Estimates for ideal, clean interfaces

Q: What does estimated r2SCAN+rVV10 give for I-42d CuPN2(101) on R-3m NaRhO2(10-14)?
A: The work of separation (WoS) is 1.39 J/m^2.

Q: What does estimated r2SCAN+rVV10 give for trigonal PtSe₂(0001) on top of orthorhombic GdScO₃(110) (remark: this method failed a lab check: work of separation)?
A: The work of separation (WoS) is 0.47 J/m^2.

Task: estimate the estimated r2SCAN+rVV10 result for RhSi(110) covered by Ga(010) (remark: this method has passed no lab check, and failed one on pairs that react).
Answer: interfacial cleavage energy 2.14 J/m^2

Task: estimate the estimated r2SCAN+rVV10 result for hexagonal Ta₅N₆(0001) on top of cubic YbIn(111).
Answer: work of separation (WoS) 2.8 J/m^2

Task: estimate the estimated r2SCAN+rVV10 result for VC(110) covered by Cu(111) (remark: this method has passed no lab check, and failed one on pairs that react).
Answer: interfacial cleavage energy 3.71 J/m^2

Q: What does estimated r2SCAN+rVV10 give for orthorhombic TaB(010) on top of cubic Ge(110) (remark: this method failed a lab check: work of separation)?
A: The work of separation (WoS) is 4.09 J/m^2.

Q: What does estimated r2SCAN+rVV10 give for P63/mmc NbSe2(0001) on Fdd2 Y3Ge5(010)?
A: The work of separation (WoS) is 1.12 J/m^2.

Q: What does estimated r2SCAN+rVV10 give for Pa-3 PdAs2(100) on Fd-3m HfMo2(100)?
A: The work of separation (WoS) is 3.59 J/m^2.